The numbers that follow are not calculations or measurements: all are machine-learned estimates of what the specified method would give. Some random noise has been added.

The estimated r2SCAN data give the dopant segregation energy (positive if the dopant prefers the semiconductor interior to every interface site) for Ga on a host lattice site at the interface that Si(110) forms with Hf5Ge3 (remark: an idealized interface) as -0.8 eV.
According to estimated r2SCAN, the segregation energy (final minus initial energy as the dopant leaves the semiconductor interior for the best interface site) for a single B atom replacing Si in the interfacial region of Er/Si(110) (remark: an idealized interface) equals -1.6 eV.
Applied to Cr(110) on VC(110) (rock salt structure) with Zr at a coverage of 0.25 ML trapped beneath the film (remark: not checked against measurements), estimated r2SCAN gives the work of separation (relaxed, with the impurity staying on whichever surface gives the lower energy) as about 3.6 J/m2.
With estimated r2SCAN, the work of separation after relaxation for an overlayer of Co(0001) on tetragonal zirconia-type ZrO2(101) with N at 2.2 atoms per nm² at the buried interface (remark: not checked against measurements) is 1.5 J/m².
The neutral binding energy (referenced to the two isolated neutral defects, positive if pairing is favoured) for a pair of adjacent defects in zinc-blende ZnS comprising the Be-on-Zn substitution and a vacancy left by a missing S atom, according to estimated HSE06, is 0.8 eV.
Estimated interface segregation energy (referenced to the dopant inside the semiconductor, negative if the best interface site attracts it) for interstitial vanadium where Mo meets Ge(001) (remark: an idealized interface) (estimated r2SCAN): -2.97 eV.
Here the energy of segregation (dopant at the optimal interface site minus dopant in the semiconductor) for an interstitial Cr atom at the junction of ScGa2 (relaxed from COD 1523235) and Si(001) (remark: an idealized interface) is given by estimated r2SCAN as about -1.8 eV.
Density functional theory with estimated r2SCAN puts the interfacial segregation energy for an interface between Y (hcp) and Si(001) containing Zn occupying one Si site (remark: an idealized interface) at -2.3 eV.
With exchange and correlation described by estimated HSE06, the defect-pair binding energy (all species neutral, positive for attraction) for Ge at a site normally held by Zn next to Ta substituting for Zn in ZnO (P63mc) is about 0.3 eV.
Turning to the nearest-neighbour configuration of O at a site normally held by Ge and a single Mo interstitial in Ge, the estimated HSE06 pair binding energy (neutral charge states, negative if unbound) amounts to 2.3 eV.
